Machine-learning estimates, not calculations

Formula	Functional	Remark	Result
CuPd(110) on Ta3N5(110) (pseudobrookite structure)	ML-r2SCAN+rVV10	this method failed its lab check	work of separation (WoS) 1.8 J/m²
Ag2SeO4(001) with a K2SnCl6(100) overlayer	ML-r2SCAN+rVV10	-	work of interfacial separation 0.4 J/m²